# Estimates from a network trained on simulations for materials that may not exist (not simulated directly)

LiHf2Zn3BN6 [I-4] | ML-DFT-HSE06 | ion-clamped dielectric constant 5.47
Cu$_{3}$Au (111) deposited on β-YF3-structured YF$_{3}$ (111) | ML-r2SCAN+rVV10 with HSE06 band edges | electron barrier height 4.40 eV
As$_{21}$Te$_{5}$S$_{74}$ glass | an ML model of a learned potential | density 2.73 g cm⁻³
Ti$_{3}$Co$_{4}$Si$_{2}$In$_{2}$Hf [Immm] | ML-DFT-r2SCAN | predicted energy band gap 0.00 eV
K4Tc(NO2)6 [R-3] | ML-DFT-r2SCAN | shear modulus G 11.1 GPa
PbCd$_{2}$GeN$_{4}$ (120) surface [Pmn2$_{1}$] | ML-DFT-r2SCAN | surface formation energy 1.10 J/m2
Si$_{0.51}$B$_{0.31}$Hf$_{0.18}$O$_{0.774}$N$_{0.714}$ glass | ML-r2SCAN with HSE06's shift (remark: a learned potential made the glass; this method failed a lab check) | predicted Tauc gap 4.24 eV
C3H20Cl2N2Sb5Ag [P-1] | ML-r2SCAN+rVV10 | electron effective mass 0.73 m₀
Hf$_{4}$Fe$_{5}$AgS$_{18}$ [P-42m] | ML-GW (G0W0 from r2SCAN) | predicted energy band gap 0.31 eV
GaAs/Hg$_{0.6875}$Zn$_{0.3125}$S$_{0.0625}$Se$_{0.5625}$Te$_{0.375}$ heterostructure, pseudomorphic on InP(110) | ML-HSE06+SOC (remark: this method failed a lab check) | band offset CBM(Hg$_{0.6875}$Zn$_{0.3125}$S$_{0.0625}$Se$_{0.5625}$Te$_{0.375}$) − CBM(GaAs) -0.33 eV
Sr3P4 [Fdd2], Si on P's site | ML-DFT-HSE06 (remark: further charges may be stable) | (0/+1) donor level above the valence band 0.39 eV
Sm$_{2}$ZnCdSiO$_{7}$ [R3m] | ML-DFT-r2SCAN | hole effective mass m$_{p}$* 2.68 m₀